## Mo<sub>2</sub>HfO<sub>8</sub>(010) in Pmn2<sub>1</sub>
ML-r²SCAN results
energy of oxygen adsorption with the regularized-restored SCAN (r²SCAN) functional: 3.17 eV

## Ti<sub>2</sub>Se in Pnnm
ML-GGA-PBEsol results
room-temperature resistivity: 111 uOhm cm

## film of TiCu<sub>2</sub>Al on N-terminated diamond(110)
ML-r²SCAN results
interfacial energy σ: 4.72 J m-2

## HfO<sub>2</sub>(10-11) in P-31m
ML-r²SCAN results
VBM depth below vacuum: 7.23 eV

## Ca(111) deposited on WS<sub>2</sub>(0001)
ML-r2SCAN+rVV10 results
remark: this method failed a lab check
W<sub>sep</sub>: 1.01 J m-2

## V<sub>2</sub>O<sub>11</sub>Se<sub>2</sub> in C2/c, oxygen self-interstitial
ML-r2SCAN with HSE06 band edges results
remark: further charges may be stable
(0/1+) level relative to the valence band maximum: 2.06 eV

## Ca<sub>5</sub>Sb<sub>2</sub>Te<sub>2</sub>(001) in C2/m
ML-r2SCAN+rVV10 results
surface energy per unit area: 0.54 J m-2

## PdIr<sub>2</sub>Y<sub>3</sub> in Cmmm
ML-r²SCAN results
formation enthalpy: -0.89 eV atom⁻¹